Calculated results with some random noise added

approximate HSE06 gives N on O's site next to S on O's site in monoclinic HfO2 (P21/c) (remark: N_O–S_O(+7) has rearranged away from the named sites; N_O–S_O(+7) may not be converged; N_O–S_O(+5) may not be converged; a level of N_O–S_O may be missing) a (7+/5+) charge transition level above the VBM of 1.6 eV.
approximate HSE06 gives In on Ga's site next to Zn on Ga's site in wurtzite GaN (P63mc) an E_bind for neutral defects (energy released on pairing) of 0.24 eV.
approximate HSE06 predicts that P incorporated on the Si sublattice neighboring N incorporated on the O sublattice in quartz (SiO₂) (P3₂21, No. 154) (remark: the host may rearrange around N_O–P_Si(-2)) has a (0/2-) charge transition level above the VBM of 6.97 eV.
approximate HSE06 gives Y incorporated on the Zr sublattice neighboring C incorporated on the O sublattice in HfZrO₄ (Pc, No. 7) (alloy in an ordered configuration) (remark: the host may rearrange around C_O–Y_Zr(+3)) a (3+/2+) charge transition level above the VBM of 2.92 eV.
approximate HSE06 gives Be on Ga's site next to C on O's site in beta-Ga2O3 (C2/m) an E_bind for neutral defects (energy released on pairing) of 1.46 eV.
approximate HSE06 predicts that Ti incorporated on the Hf sublattice neighboring P incorporated on the Si sublattice in zircon-type HfSiO₄ (remark: P_Si–Ti_Hf(-5) may not be converged; some electrons of P_Si(-3) may be the host's own) has an E_bind for P_Si³⁻ + Ti_Hf²⁻ -> (P_Si–Ti_Hf)⁵⁻ (energy released on pairing) of -0.4 eV.
approximate HSE06 gives Sn incorporated on the Ga sublattice neighboring Mg incorporated on the Ga sublattice in GaAs an E_bind for EF at the VBM (energy released on pairing) of 0.48 eV.
approximate HSE06 gives a vacant O site neighboring C incorporated on the Al sublattice in corundum (Al₂O₃) (remark: C_Al–v_O can rearrange into a lower defect) an E_bind for C_Al⁺ + Va_O⁰ -> (C_Al–Va_O)⁺ (energy released on pairing) of 1.45 eV.